We used a machine-learned model to estimate what the named method would give for every value below; these are not calculations or measurements. Some random noise has been added.

The estimated r2SCAN value of the relaxed separation energy per unit area for Mo(110) bonded to orthorhombic perovskite-type LaScO3(001) with 3/4 ML of H in between (remark: not checked against measurements) is 0.8 J/m².
[estimated HSE06] The trapping energy (energy released when the neutral cluster binds one more neutral interstitial) for a complex of one vacancy and three P on adjoining lattice sites in germanium with an extra Zr atom between lattice sites attached is 3.55 eV.
The entry for the amorphous Sc0.6La0.4O1.5/Si(001) interface with the Pt interstitial (remark: an idealized interface; a learned potential made the glass) records the estimated r2SCAN best-site segregation energy (interface minus semiconductor interior) as about -0.4 eV.
Applied to Ag at an interstitial site immediately neighbouring one Sr atom in place of a host Sn atom in rutile SnO2 (remark: all defects neutral), estimated HSE06 gives the pairwise binding energy as 3.5 eV.
In the estimated r2SCAN description of the Mg(0001)/CrB-type YSi(010) interface after the addition of 13.2 C atoms per square nanometre (remark: not checked against measurements), the relaxed interfacial work of separation is 1.3 J/m².
The neutral-state binding energy obtained with estimated HSE06 for Fe occupying one Ga site as a nearest neighbour of substitutional Hf on the Ga site in GaP (F-43m) is about 0.5 eV.
Turning to an interstitial Sc atom at the interface of Ge(001) with an overlayer of Hf5Sn3 (remark: an idealized interface), the estimated r2SCAN interface segregation energy (lowest-energy interface site minus semiconductor bulk site) amounts to -2.61 eV.
With exchange and correlation described by estimated r2SCAN, the bulk-to-interface transfer energy (dopant energy at the best interface site minus that in the semiconductor) for a single Fe interstitial at an interface site in the GdSi/Si(110) stack (remark: an idealized interface) is -2.6 eV.
